Estimates for ideal, clean interfaces

Formula  Functional  Remark  Result
hexagonal Zr5Ge3(10-10)/B1 HoAs(100) interface  surrogate r²SCAN+rVV10  -  work per unit area to separate the interface into two free surfaces 2.19 J/m2
Fm-3m HoAs(100) on P4/mmm TlAlF4(001)  surrogate r²SCAN+rVV10  this method failed a lab check: work of separation  work per unit area to separate the interface into two free surfaces 0.37 J/m2
monoclinic Ni3Sn4(001)/cubic KBr(100) interface  surrogate r²SCAN+rVV10  this method failed a lab check: work of separation  work per unit area to separate the interface into two free surfaces 0.32 J/m2
rhombohedral Ti8C5(0001)/tetragonal TaP(101) interface  surrogate r²SCAN+rVV10  -  work per unit area to separate the interface into two free surfaces 4.59 J/m2
Sb(0001)/La-ended La2SiO5(010) (X1 oxyorthosilicate structure) interface  surrogate r²SCAN+rVV10  this method failed a lab check: a work of adhesion's change between two substrates  reversible work per unit area to separate the interface into two free surfaces 0.41 J/m2
Fd-3m LaRu2(100) on P-3m1 Ho2O2Se(01-11)  surrogate r²SCAN+rVV10  this method failed a lab check: work of separation  work per unit area to separate the interface into two free surfaces 1.69 J/m2
Ga(010)/TiB(101) (FeB structure) interface  surrogate r²SCAN+rVV10  this method has passed no lab check, and failed one on pairs that react  reversible work per unit area to separate the interface into two free surfaces 2.93 J/m2
L12-ordered CuAu3(100)/cubic VN(100) interface  surrogate r²SCAN+rVV10  -  work per unit area to separate the interface into two free surfaces 1.88 J/m2
face-centered cubic Pd(110)/cubic AlAs(110) interface  surrogate r²SCAN+rVV10  this method failed a lab check: work of separation  work per unit area to separate the interface into two free surfaces 3.15 J/m2
B2 HoHg(110)/rhombohedral Ba3As2O8(0001) interface  surrogate r²SCAN+rVV10  this method failed a lab check: work of separation  work per unit area to separate the interface into two free surfaces 1.03 J/m2
Cmcm ScGe(010) on Fm-3m CaF2(111)  surrogate r²SCAN+rVV10  this method failed a lab check: work of separation  work per unit area to separate the interface into two free surfaces 0.56 J/m2
hexagonal MoP(10-10)/rhombohedral RbLuS2(10-11) interface  surrogate r²SCAN+rVV10  this method failed a lab check: work of separation  work per unit area to separate the interface into two free surfaces 0.33 J/m2
D03-ordered Fe3Al(111)/cubic YN(100) interface  surrogate r²SCAN+rVV10  this method failed a lab check: work of separation  work per unit area to separate the interface into two free surfaces 2.76 J/m2
orthorhombic Cu3Ge(001)/orthorhombic YSi(010) interface  surrogate r²SCAN+rVV10  -  work per unit area to separate the interface into two free surfaces 2.62 J/m2
hexagonal WN(0001)/tetragonal SrAu2O4(110) interface  surrogate r²SCAN+rVV10  this method failed a lab check: work of separation  work per unit area to separate the interface into two free surfaces 4.73 J/m2
rhombohedral PdCoO2(0001)/4H-CdBr2(0001) [4H polytype] interface  surrogate r²SCAN+rVV10  this method failed a lab check: work of separation  work per unit area to separate the interface into two free surfaces 1.17 J/m2
face-centered cubic Al(100)/tetragonal ZrS(001) interface  surrogate r²SCAN+rVV10  -  work per unit area to separate the interface into two free surfaces 0.72 J/m2
F-43m BeTe(100) on I-4 Cu2ZnSnSe4(001)  surrogate r²SCAN+rVV10  -  work per unit area to separate the interface into two free surfaces 1.77 J/m2
TiSi2(010) [Cmcm]/monoclinic MgV2O6(10-1) interface  surrogate r²SCAN+rVV10  this method failed a lab check: work of separation  work per unit area to separate the interface into two free surfaces 2.02 J/m2
hexagonal Dy(0001)/t-ZrO2(101) interface  surrogate r²SCAN+rVV10  this method failed a lab check: work of separation  work per unit area to separate the interface into two free surfaces 2.2 J/m2
tetragonal Sn(110)/tetragonal Nb5Te4(110) interface  surrogate r²SCAN+rVV10  -  work per unit area to separate the interface into two free surfaces 0.82 J/m2
CrSi2-type TaGe2(0001)/cubic Pd3Sn(111) interface  surrogate r²SCAN+rVV10  -  work per unit area to separate the interface into two free surfaces 3.01 J/m2
orthorhombic Pt2Ge3(100)/orthorhombic CaAg(010) interface  surrogate r²SCAN+rVV10  -  work per unit area to separate the interface into two free surfaces 2.18 J/m2
rhombohedral LiCoO2(10-14)/orthorhombic Ca2Sn(001) interface  surrogate r²SCAN+rVV10  -  work per unit area to separate the interface into two free surfaces 1.35 J/m2
cubic NiAl(110)/tetragonal Pt2Si(101) interface  surrogate r²SCAN+rVV10  -  work per unit area to separate the interface into two free surfaces 2.81 J/m2
tetragonal Hf3Si2(110)/antifluorite Na2Te(110) interface  surrogate r²SCAN+rVV10  this method failed a lab check: work of separation  work per unit area to separate the interface into two free surfaces 1.23 J/m2
I-42d ZnGeP2(110) on F-43m DyNiSb(110)  surrogate r²SCAN+rVV10  -  work per unit area to separate the interface into two free surfaces 1.67 J/m2
Imma BaPbO3(110) on P-3m1 BaMg2As2(0001)  surrogate r²SCAN+rVV10  -  work per unit area to separate the interface into two free surfaces 1.51 J/m2
L12 NbRh3(111)/face-centered cubic Rh(110) interface  surrogate r²SCAN+rVV10  -  work per unit area to separate the interface into two free surfaces 4.53 J/m2
Li(110)/O-ended PtCoO2(0001) (delafossite structure) interface  surrogate r²SCAN+rVV10  this method has passed no lab check, and failed one on pairs that react  reversible work per unit area to separate the interface into two free surfaces 5.16 J/m2
Pb(111)/SrO-ended SrTiO3(001) (cubic perovskite structure) interface  surrogate r²SCAN+rVV10  this method failed a lab check: a work of adhesion's change between two substrates  reversible work per unit area to separate the interface into two free surfaces 0.47 J/m2
cubic SrHg(111)/cubic GaP(110) interface  surrogate r²SCAN+rVV10  this method failed a lab check: work of separation  work per unit area to separate the interface into two free surfaces 1.16 J/m2